Estimates from a network trained on simulations for possibly hypothetical materials (not calculations)

Formula; Space group; Theory; Remark; Result
C19H12BrGa; P-1; ML-r2SCAN+rVV10; -; hole mass 6.9 m0
a-Si0.56Al0.3Ti0.14O1.85; -; ML-r²SCAN; a learned potential made the glass; formation energy per atom (ΔEf) -2.99 eV/atom